Estimates, from a fitted model

# ML-estimated refractive index n; ML-estimated melting point [K]; ML-estimated Debye temperature θ_D [kelvin]; ML-estimated fundamental band gap [eV]
Ga2Ge3S9: 2.3 1041 252 3.1
F13LiMo2: 1.5 401 251 4.7
Ba3Fe2Ge3O12: 1.8 1633 367 2.9
HKO7SW: 1.7 772 268 4.1
O12Pr2S3Tl2: 1.8 1208 296 5.0
K2Mg2O12Se3: 1.6 1025 360 5.1
Eu6Lu3NaO14: 2.0 2203 359 3.7
BaS2O7: 1.6 784 259 7.9